These calculated values have been blurred a little, so none is exact.

Here the impurity segregation energy (interface minus bulk In0.5Al0.5P) for substitutional Fe on the Al, Ga or In site at the In0.5Al0.5P/In0.5Ga0.5P(001) heterointerface (areal density 1.55 × 10¹⁴ cm⁻²) is given by approximate DFT (r2SCAN) as -0.06 eV.
For a system consisting of a F-on-O substitution adjacent to a Si-on-Sc substitution in cubic scandium oxide (Ia-3, #206), the approximate DFT (r2SCAN) E(0/2+) - E_VBM is about 4.02 eV.
The approximate DFT (r2SCAN) value of the activation barrier for 3D migration (upper bound) for W hopping between interstitial positions in wurtzite beryllium oxide (P63mc, #186, q = +2, unpaired electrons: 2) is 2.36 eV.
Based on approximate r2SCAN+rVV10, the work of interfacial separation for ZnGa2O4(111)/MgMoN2(0001) is estimated at about 4.43 J/m2.
For reference, the approximate DFT (r2SCAN) lowest energy found relative to the nearest-neighbour configuration for defects 4.5 Å apart in charge state 0 for a B-on-Ga substitution adjacent to a Sc-on-Ga substitution in alpha-gallium nitride is about 0.21 eV.
The work of separation (WoS) obtained with approximate r2SCAN+rVV10 for the Ta-ended ε-TaN-type TaN(0001)–Ni(001) interface is about 5.1 J/m2.
